Estimated by a model fitted to DFT

With ML-r2SCAN+rVV10, we obtain for the Ti5Te4(100) (I4/m)/TiO2(110) (P4_2/mnm) interface (remark: this method failed a lab check: work of separation) a work of separation of 0.45 J/m².
Calculations on the VTc(100) (Pm-3m)/Ru(10-11) (P6_3/mmc) interface with ML-r2SCAN+rVV10 yield a work of separation of 5.88 J/m².
With ML-r2SCAN+rVV10, we obtain for the ScTe(10-10) (P6_3/mmc)/La2O2Te(101) (I4/mmm) interface (remark: this method failed a lab check: work of separation) a work of separation of 0.66 J/m².
Calculations on the PbI2(0001) (P6_3mc)/VS4(11-1) (C2/c) interface with ML-r2SCAN+rVV10 yield a work of separation of 0.23 J/m².
With ML-r2SCAN+rVV10, we obtain for the CoPt(101) (P4/mmm)/GeTe(11-20) (R3m) interface (remark: this method failed a lab check: work of separation) a work of separation of 1.97 J/m².
With ML-r2SCAN+rVV10, we obtain for the NbPd3(112) (I4/mmm)/CdAs2(100) (I4_122) interface (remark: this method failed a lab check: work of separation) a work of separation of 1.82 J/m².
Calculations on the SnS(100) (Pnma)/ZnS(111)B (F-43m) interface with ML-r2SCAN+rVV10 yield a work of separation of 0.48 J/m².
Calculations on the CaS(100) (Fm-3m)/ZnSiAs2(100) (I-42d) interface with ML-r2SCAN+rVV10 yield a work of separation of 0.32 J/m².
Calculations on the Be(0001)/ZrC(110) interface with ML-r2SCAN+rVV10 (remark: this method has passed no lab check, and failed one on pairs that react) yield a work of separation of 3.93 J/m².
With ML-r2SCAN+rVV10, we obtain for Fm-3m RbH(110) on I-42d CuInTe2(110) a work of separation of 1.01 J/m².
Calculations on the Ni3Sn4(100) (C2/m)/HoTl(100) (Pm-3m) interface with ML-r2SCAN+rVV10 yield a work of separation of 3.31 J/m².
Calculations on the MgAu(110) (Pm-3m)/LaRu2(111) (Fd-3m) interface with ML-r2SCAN+rVV10 yield a work of separation of 2.08 J/m².